Surrogate-model predictions

estimated DFT-r2SCAN gives Be_i diffusion in zinc-blende ZnS (2+ charge state) a migration barrier of 0.8 eV.

estimated DFT-HSE06 predicts that v_Ga-mediated C_Ga diffusion in gallium phosphide (GaP) (2- charge state) has a migration barrier of 2.95 eV.